{"compound": "orthorhombic VRbOF3", "space_group": "#55", "system": "at 300 K", "method": "ML-r²SCAN+U", "coherences' conductivity κC as a percentage of total lattice thermal conductivity": 30.0}
{"compound": "orthorhombic GaVPd2", "space_group": "#69", "method": "ML-r2SCAN", "optical dielectric constant (real part, 633 nm)": 2.7}
{"compound": "a-Ta0.68Al0.25Ti0.07O2.21", "method": "ML-r²SCAN with HSE06's shift", "remark": "a learned potential made the glass; this method failed a lab check", "refractive index at a wavelength of 633 nm": 2.012}
{"compound": "tetragonal CaCs2I2Br2", "space_group": "#139", "method": "ML-r²SCAN+rVV10 shifted to the HSE06 gap", "photon energy at which the direct absorption coefficient reaches 10 μm⁻¹ [eV]": 5.67}
{"compound": "rhombohedral La2SF4", "space_group": "#166", "method": "ML-r2SCAN", "θ_Debye [K]": 372}
{"compound": "MnPdO4", "space_group": "P21/c", "method": "ML-r²SCAN+U", "electron effective mass along the c axis [m₀]": 0.85}
{"compound": "tetragonal YLa2Te", "space_group": "#123", "method": "ML-r2SCAN", "optical dielectric constant (imaginary part, 633 nm)": 14.3}
{"compound": "tetragonal yttrium oxyiodide (YOI)", "space_group": "#129", "method": "ML-r²SCAN+rVV10 shifted to the HSE06 gap", "static index of refraction (electronic only)": 2.12}